Learned estimates of DFT results for materials that may not exist

Crystal, Space group, Functional, Interband contribution to ε2 at 2 eV
Rh₃HfZr₂, "Cmmm, #65", ML-r2SCAN meta-GGA, 10.9
IrPtGe₂, "P2₁/m, #11", ML-r2SCAN meta-GGA, 17.9
InSc₄CaSr₂PO₅, "Pmmn, #59", ML-r2SCAN meta-GGA, 5.83
Na8NbAlSn2Rh3, Immm, ML-r2SCAN meta-GGA, 12.8
NbMoGaB, P63mc, ML-r2SCAN meta-GGA, 16.6
Pd3PtIn2Te6, P-3m1, ML-r2SCAN meta-GGA, 25.1
Au₁₀TiCa, "Pmmm, #47", ML-r2SCAN meta-GGA, 15.3
LaPd5Fe2, I4/mmm, ML-r2SCAN meta-GGA, 21.6